Machine-learning estimates, not calculations

Within ML-estimated HSE06, Li on Ga's site next to W on Ga's site in beta-Ga2O3 (space group C2/m) (remark: shallow levels aren't counted) is found to have a depth of the 0/-1 level below the CBM of 0.93 eV.

Li in place of one Y atom next to Mg in place of one Y atom in cubic Y2O3 (space group Ia-3) was studied in surrogate HSE06 (remark: shallow levels aren't counted), where its transition level below conduction band (-1/-2) equals 3.84 eV.

The nearest-neighbour configuration of Zr substituting for In and Ga occupying one P site in zinc-blende InP was studied in ML-HSE06 (remark: shallow levels aren't counted), where its +2/+1 thermodynamic level below the CBM equals 1.18 eV.

Within surrogate HSE06, the 1NN complex of Ca occupying one Ge site with the S-on-O substitution in quartz-type GeO2 (remark: shallow levels aren't counted) is found to have a CBM-referenced depth of ε(-1/-2) of 1.81 eV.

A F atom at an interstitial site beside a Si_O substitution in α-quartz SiO2 was studied in estimated HSE06 (remark: shallow levels aren't counted), where its E_C − ε(0/-1) equals 3.44 eV.

Within estimated HSE06, C substituting for As and interstitial Cl on neighbouring sites in zinc-blende GaAs (remark: shallow levels aren't counted) is found to have a transition level below conduction band (0/-1) of 0.18 eV.

Within estimated HSE06, the first-neighbour pair formed by C at a site normally held by Al and the K_i defect in α-Al2O3 (remark: shallow levels aren't counted) is found to have a transition level below conduction band (0/-1) of 2.51 eV.

B substituting for Zr next to substitutional Ga on the Hf sublattice in Hf0.5Zr0.5O2 in hafnia's polar orthorhombic form, with Hf and Zr in alternate (001) planes was studied in ML-estimated HSE06 (remark: shallow levels aren't counted), where its depth of the -2/-4 level below the CBM equals 0.34 eV.

Within ML-predicted HSE06, Sn in place of one Mo atom next to Y replacing a Mo atom in bulk 2H-MoS2 (remark: shallow levels aren't counted) is found to have a CBM-referenced depth of ε(-2/-3) of 0.4 eV.

A complex of a Cu interstitial and a Na interstitial in monoclinic ZrO2 was studied in ML-HSE06 (remark: shallow levels aren't counted), where its +2/0 level below the conduction band minimum equals 0.86 eV.

Within ML-HSE06, the nearest-neighbour configuration of Ti occupying one Al site and an extra Ni atom between lattice sites in wurtzite AlN (remark: shallow levels aren't counted) is found to have a transition level below conduction band (+1/0) of 2.19 eV.

Within ML-HSE06, a nearest-neighbor pair of a Co_i interstitial and palladium replacing a silicon atom in diamond cubic Si (space group Fd-3m) (remark: shallow levels aren't counted) is found to have a transition level below conduction band (0/-1) of 0.25 eV.

A nearest-neighbor pair of a C atom at an interstitial site and a Mo_In substitution in bixbyite In2O3 (space group Ia-3) was studied in surrogate HSE06 (remark: shallow levels aren't counted), where its transition level below conduction band (+6/+5) equals 1.7 eV.

Within ML-estimated HSE06, Y on Ga's site next to a vacancy of Ga in wurtzite GaN (remark: shallow levels aren't counted) is found to have a depth of the -1/-2 level below the CBM of 1.4 eV.

Li at an interstitial site directly beside an interstitial Cu atom in m-HfO2 was studied in ML-predicted HSE06 (remark: shallow levels aren't counted), where its transition level below conduction band (+3/+2) equals 3.58 eV.

Within ML-estimated HSE06, In on the Zn sublattice next to the H_i defect in zinc-blende ZnS (space group F-43m) (remark: shallow levels aren't counted) is found to have a CBM-referenced depth of ε(+2/0) of 1.82 eV.

A complex of a single Ni interstitial and Ag substituting for C at nearest-neighbour separation in 4H-SiC was studied in ML-estimated HSE06 (remark: shallow levels aren't counted), where its CBM-referenced depth of ε(+2/+1) equals 2.84 eV.

A single Nb atom replacing B and the Si-on-B substitution side by side in cubic BAs (space group F-43m) was studied in estimated HSE06 (remark: shallow levels aren't counted), where its depth of the +2/+1 level below the CBM equals 1.16 eV.

Within ML-estimated HSE06 hybrid DFT, interstitial vanadium paired with a substitutional silicon impurity in cubic diamond (carbon) (remark: shallow levels aren't counted) is found to have a (+/0) CTL below the CBM of 1.81 eV.

A complex of the N_P substitutional defect and interstitial Mn at nearest-neighbour separation in zinc-blende GaP was studied in ML-predicted HSE06 (remark: shallow levels aren't counted), where its depth of the 0/-1 level below the CBM equals 0.1 eV.

Within ML-HSE06, Al replacing a Ca atom next to a F vacancy in cubic CaF2 (remark: shallow levels aren't counted) is found to have a charge transition level (-1/-2) below the conduction band minimum of 0.24 eV.

The first-neighbour pair formed by Ca at a site normally held by Mg and Na substituting for Mg in rock-salt MgO was studied in ML-HSE06 (remark: shallow levels aren't counted), where its 0/-1 thermodynamic level below the CBM equals 5.99 eV.

Within ML-hybrid DFT (HSE06), a defect pair of substitutional tellurium on the oxygen site and vanadium at an interstitial site in fluorite CeO2 (remark: shallow levels aren't counted) is found to have a trap depth E_c − E_t (+/0) of 0.49 eV.

Hf on the Sr sublattice with the C-on-O substitution as its nearest neighbour in antiferrodistortive SrTiO3 was studied in ML-HSE06 (remark: shallow levels aren't counted), where its depth of the +2/0 level below the CBM equals 0.71 eV.